Surrogate-model predictions

{"compound": "Hf3AlN(021) on top of TiSb2(101)", "method": "estimated r²SCAN+rVV10", "work of separation [J/m²]": 2.76}
{"compound": "MgSb2O6(001) on top of Ba2SnO4(001)", "method": "estimated r²SCAN+rVV10", "work of separation [J/m²]": 1}
{"compound": "Y2BiO2(101) on top of ErMg(100)", "method": "estimated r²SCAN+rVV10", "work of separation [J/m²]": 2.14}
{"compound": "LaGa2(10-12) on top of Y5Si3(10-10)", "method": "estimated r²SCAN+rVV10", "work of separation [J/m²]": 2.21}
{"compound": "P4/nmm CuMnAs(100) on Cmc21 Mg2PN3(100)", "method": "estimated r²SCAN+rVV10", "remark": "this method failed a lab check: work of separation", "work of separation [J/m²]": 1.16}
{"compound": "WO3(001) on top of monoclinic BiVO4(010)", "method": "estimated r²SCAN+rVV10", "work of separation [J/m²]": 0.5}
{"compound": "P63/mmc Zr2InN(0001) on I4/mcm TiSb2(110)", "method": "estimated r²SCAN+rVV10", "work of separation [J/m²]": 3.48}
{"compound": "Ti3SiC2(0001) on top of cubic HfO2(111)", "method": "estimated r²SCAN+rVV10", "remark": "this method failed a lab check: work of separation", "work of separation [J/m²]": 2.43}
{"compound": "Sr3GaN3(0001) on top of hexagonal ZnS(10-10)", "method": "estimated r²SCAN+rVV10", "work of separation [J/m²]": 0.97}
{"compound": "P-6m2 WC(11-20) on P4/nmm PbBrF(001)", "method": "estimated r²SCAN+rVV10", "remark": "this method failed a lab check: work of separation", "work of separation [J/m²]": 0.93}
{"compound": "BeF2(10-10) on top of CoO(100)", "method": "estimated r²SCAN+rVV10", "work of separation [J/m²]": 1}
{"compound": "YbIn(100) on top of GdGaO3(001)", "method": "estimated r²SCAN+rVV10", "remark": "this method failed a lab check: work of separation", "work of separation [J/m²]": 1.59}
{"compound": "Nb(110) on top of Ti3InN(100)", "method": "estimated r²SCAN+rVV10", "work of separation [J/m²]": 3.81}
{"compound": "Y3TaO7(100) on top of Y3GaO6(110)", "method": "estimated r²SCAN+rVV10", "work of separation [J/m²]": 1.69}
{"compound": "In(001) on top of BaPd(010)", "method": "estimated r²SCAN+rVV10", "work of separation [J/m²]": 1.32}
{"compound": "KNdTe2(10-14) on top of AlF3(01-12)", "method": "estimated r²SCAN+rVV10", "work of separation [J/m²]": 0.67}
{"compound": "Mo2B(001) on top of Fe4N(100)", "method": "estimated r²SCAN+rVV10", "work of separation [J/m²]": 6.51}
{"compound": "trigonal SiO2(10-10) on top of TaON(100)", "method": "estimated r²SCAN+rVV10", "work of separation [J/m²]": 3.56}
{"compound": "CuAu(001) on top of MgI2(0001)", "method": "estimated r²SCAN+rVV10", "remark": "this method failed a lab check: work of separation", "work of separation [J/m²]": 0.41}
{"compound": "A15 W(111) on top of K2PtCl6(111)", "method": "estimated r²SCAN+rVV10", "remark": "this method failed a lab check: work of separation", "work of separation [J/m²]": 1.98}
{"compound": "WC(11-20) on top of SiO2(001) [P41212]", "method": "estimated r²SCAN+rVV10", "remark": "this method failed a lab check: work of separation", "work of separation [J/m²]": 2.5}
{"compound": "AlN(0001)B on top of RbSmO2(0001)", "method": "estimated r²SCAN+rVV10", "work of separation [J/m²]": 0.82}
{"compound": "Pnma TiB(001) on P6/mmm YB2(10-11)", "method": "estimated r²SCAN+rVV10", "work of separation [J/m²]": 3.38}
{"compound": "P63/mmc NiSb(10-11) on Im-3m V(111)", "method": "estimated r²SCAN+rVV10", "work of separation [J/m²]": 4.14}
{"compound": "Cmcm Pd3Te2(110) on P42/mnm MnF2(110)", "method": "estimated r²SCAN+rVV10", "remark": "this method failed a lab check: work of separation", "work of separation [J/m²]": 0.52}
{"compound": "W(110) on NbSi2(0001) (C40 structure)", "method": "estimated r²SCAN+rVV10", "remark": "this method has passed no lab check, and failed one on pairs that react", "work of separation [J/m²]": 4.94}
{"compound": "NaCl(100) on top of In2S3(001)", "method": "estimated r²SCAN+rVV10", "work of separation [J/m²]": 0.46}
{"compound": "Pnma Ni2Si(100) on P63/mmc Tc(0001)", "method": "estimated r²SCAN+rVV10", "work of separation [J/m²]": 4.41}
{"compound": "Al(110) on top of HfTe5(010)", "method": "estimated r²SCAN+rVV10", "work of separation [J/m²]": 0.49}
{"compound": "Nb3Te4(10-10) on top of PbTi3O7(100)", "method": "estimated r²SCAN+rVV10", "remark": "this method failed a lab check: work of separation", "work of separation [J/m²]": 1.42}
{"compound": "Mo3Ga(110) on top of PtGe2(010)", "method": "estimated r²SCAN+rVV10", "work of separation [J/m²]": 3.5}
{"compound": "Fe(110) bonded to OsO2(110)", "method": "estimated r²SCAN+rVV10", "remark": "this method has passed no lab check, and failed one on pairs that react", "work of separation [J/m²]": 3.42}